All values below are estimates from a machine-learned model of what the named method would give, not calculations or measurements. Some random noise has been added.

Turning to the Pd–Se complex (Pd_i–Se_O) in ferroelectric orthorhombic HfO2, the ML-predicted HSE binding energy (positive if they attract) (between neutral defects) amounts to about 0.62 eV.
Note that the ML-predicted r2SCAN+rVV10 separation energy per unit area (after relaxation, impurity kept on the side that minimizes the energy) for the Pd(001)-on-X2 oxyorthosilicate-type Y2SiO5(-111) interface carrying 2.6 Cr atoms per square nanometre (remark: this method failed a lab check: a work of adhesion's change between two substrates) is about 1.4 J/m^2.
Property: segregation energy; system: an interstitial Na atom at the interface of Sr on Ge(111) (remark: an idealized interface); ML-predicted r²SCAN value: about -0.81 eV.
The ML-predicted HSE result for the pair binding energy for neutral pair from neutral constituents (> 0 is attractive) of Be on Si's site next to interstitial C in diamond cubic Si (Fd-3m) is 2.52 eV.
The short answer is that the ML-predicted HSE pairing energy (neutral defects, positive if bound) for a Bᵢ-Pd_Sr pair in tetragonal SrTiO₃ (I4/mcm) is 2.92 eV.
Density functional theory with ML-predicted r2SCAN+rVV10 puts the relaxed interfacial work of separation for the Au(111)-on-C40-type VSi2(0001) interface carrying a sheet density of 5.6e14 S atoms per cm² (remark: this method has passed no lab check, and failed one on pairs that react) at 1.0 J/m^2.
For the relaxed separation work of the Zn(0001)/SiO2(100) (rutile type) interface after the addition of B at 9.0 atoms per nm² (remark: not checked against measurements), ML-predicted r²SCAN yields 0.5 J/m^2.
